Predictions of a model fitted to DFT for possibly hypothetical materials (not first-principles results).

At the ML-r2SCAN+rVV10 with HSE06 band edges level, the Ir(111)/ML ZrS₃ junction (remark: this method failed a lab check) shows an n-type Schottky barrier of 0.26 eV.

According to ML-HSE06, a Nb_Zr center in ZrO₂ in Pca2₁ (remark: further charges may be stable) has a (0/1+) defect level above the top of the valence band of 3.72 eV.